Machine-learning estimates for known or invented materials (not first-principles results):

- tetragonal Cl4Cs2I2Re (I4/mmm, No. 139): ML-HSE06 predicted band gap 2.67 eV
- monoclinic NiTe3Zr (P2_1/m, No. 11): ML-HSE06 predicted band gap 0.00 eV
- MgSb4Se7 (P-3m1): ML-HSE06 predicted band gap 0.49 eV
- tetragonal BLi5N4 (P4/mmm, No. 123): ML-HSE06 predicted band gap 2.54 eV
- TmAl2Cr4Rh (C2/m): ML-HSE06 (remark: 4f levels left out) predicted band gap 0.00 eV
- tetragonal Ba3In2Se5Te (P4/mmm, No. 123): ML-GW (G0W0 from HSE06) predicted band gap 1.67 eV
- trigonal BiGdO6W (P-31c, No. 163): ML-HSE06 predicted band gap 2.69 eV
- tetragonal O16Sr8V3Y (I4/m, No. 87): ML-HSE06 predicted band gap 2.08 eV
- MnTl2AlS6 (C2/c): ML-HSE06 predicted band gap 0.26 eV
- cubic CaF6HgRb2 (Fm-3m, No. 225): ML-HSE06 predicted band gap 5.28 eV
- monoclinic C4H2O2SCl2 (C2/c, No. 15): ML-HSE06 predicted band gap 3.67 eV
- cubic ErPd3S4 (Pm-3n, No. 223): ML-HSE06 (remark: 4f levels left out) predicted band gap 0.00 eV